Estimates for ideal, clean interfaces

ML-predicted r2SCAN+rVV10 run on NbGa₃(001) [I4/mmm] deposited on ZnTe(110) [F-43m] (remark: this method failed a lab check: work of separation) finished: work of interfacial separation = 1 J/m²
ML-predicted r2SCAN+rVV10 run on Fd-3m ZrMo2(110) on R-3m Sb(0001) finished: work of interfacial separation = 2.48 J/m²
ML-predicted r2SCAN+rVV10 run on Al(001) on CoSi(001) (FeSi structure) (remark: this method has passed no lab check, and failed one on pairs that react) finished: work of separation (WoS) = 2.84 J/m²
ML-predicted r2SCAN+rVV10 run on SrAg₅(10-10) [P6/mmm] deposited on Cr₃C₂(001) [Pnma] finished: work of interfacial separation = 2.35 J/m²
ML-predicted r2SCAN+rVV10 run on TiSb₂(112) [I4/mcm] deposited on Sc₂O₂S(0001) [P6₃/mmc] (remark: this method failed a lab check: work of separation) finished: work of interfacial separation = 0.55 J/m²
ML-predicted r2SCAN+rVV10 run on Fm-3m Ag(100) on I4/mmm Ba2ZrS4(001) (remark: this method failed a lab check: work of separation) finished: work of interfacial separation = 0.81 J/m²
ML-predicted r2SCAN+rVV10 run on Bi₂Ir₂O₇(111) [Fd-3m] deposited on Ti₅Si₃(0001) [P6₃/mcm] finished: work of interfacial separation = 4.39 J/m²
ML-predicted r2SCAN+rVV10 run on La(111) on an Y-terminated YB₂(0001) substrate (remark: this method has passed no lab check, and failed one on pairs that react) finished: work of separation (WoS) = 1.73 J/m²
ML-predicted r2SCAN+rVV10 run on SnO₂(101) [P4₂/mnm] deposited on Mg₂SiO₄(100) [Pnma] finished: work of interfacial separation = 1.89 J/m²
ML-predicted r2SCAN+rVV10 run on Pa(110) [I4/mmm] deposited on Sr₂Nb₂O₇(010) [Cmc2₁] (remark: this method failed a lab check: work of separation) finished: work of interfacial separation = 2.41 J/m²
ML-predicted r2SCAN+rVV10 run on TmIn₃(111) [Pm-3m] deposited on LuPd(111) [Pm-3m] finished: work of interfacial separation = 2.34 J/m²
ML-predicted r2SCAN+rVV10 run on ScB₁₂(110) [Fm-3m] deposited on CaCl₂(010) [Pnnm] (remark: this method failed a lab check: work of separation) finished: work of interfacial separation = 1.01 J/m²
ML-predicted r2SCAN+rVV10 run on Rb₂PtCl₆(100) [Fm-3m] deposited on ZrO₂(100) [Pca2₁] finished: work of interfacial separation = 0.31 J/m²
ML-predicted r2SCAN+rVV10 run on VTc(100) [Pm-3m] deposited on SrTl(100) [Pm-3m] finished: work of interfacial separation = 2.56 J/m²
ML-predicted r2SCAN+rVV10 run on Pt₂Ge₃(201) [Pnma] deposited on Th(100) [Fm-3m] finished: work of interfacial separation = 2.99 J/m²
ML-predicted r2SCAN+rVV10 run on Co(10-10) [P6₃/mmc] deposited on In(001) [I4/mmm] finished: work of interfacial separation = 2.33 J/m²